Machine-learning estimates, not calculations

HfO2 in Pca21, O vacancy paired with interstitial Mn by ML-predicted HSE06 -> binding energy (positive if they attract) (v_O(-1) + Mn_i(-1) → v_O–Mn_i(-2)) 1.04 eV
zinc-blende ZnSe, Co at an interstitial site adjacent to Fe at a site normally held by Zn by surrogate HSE06 -> energy lowering upon pairing, Fe_Zn(0) + Co_i(0) → Fe_Zn–Co_i(0) 0.3 eV
diamond (C), Al_C substitutional defect as a nearest neighbour of an interstitial Cl atom by estimated HSE06 (remark: shallow levels aren't counted) -> energy of the 0/-1 transition above the valence band top 4.22 eV
4H-SiC, Fe_Si-I_C pair by surrogate HSE06 -> fixed-charge binding energy for Fe_Si(-1) + I_C(+1) → Fe_Si–I_C(0) 2.29 eV
bixbyite In2O3, F-on-O substitution next to the Co_i defect by ML-estimated HSE06 (remark: shallow levels aren't counted) -> transition level above valence band (+3/+2) 1.52 eV
GaN in P63mc, oxygen migration by the interstitial mechanism, wurtzite, charge -2 by ML-HSE06 -> long-range migration barrier 1.65 eV
rutile TiO2 in P42/mnm, one I atom in place of a host O atom immediately neighbouring F at an interstitial site by ML-predicted HSE06 (remark: shallow levels aren't counted) -> energy of the +4/+3 transition above the valence band top 0.45 eV
zinc-blende CdTe in F-43m, Ga_Cd-F_i complex by ML-HSE06 -> charge-neutral pair binding energy 1.77 eV